K4Na2LiH3Br7 in Cmcm, orthorhombic | ML-r²SCAN+rVV10 | electron effective mass 2.71 m0